- N2MnIn (space group Fm-3m), In and Mn on each other's sites, charge: 0: ML-r2SCAN meta-GGA formation energy of a close antisite pair 0.37 eV